amorphous Al0.5Ti0.2Zr0.19Sr0.11O1.64 / ML-r²SCAN+rVV10 (remark: a learned potential made the glass) / formation energy -3.36 eV per atom
amorphous Ni0.5Fe0.31B0.19 / ML-r2SCAN (remark: a learned potential made the glass) / formation energy -0.03 eV per atom
amorphous As27Ta45Se28 / ML-r²SCAN+rVV10 (remark: a learned potential made the glass) / formation energy -0.48 eV per atom
amorphous Hf0.68Ti0.21Al0.11O1.94 / ML-r²SCAN+rVV10 (remark: a learned potential made the glass) / formation energy -3.60 eV per atom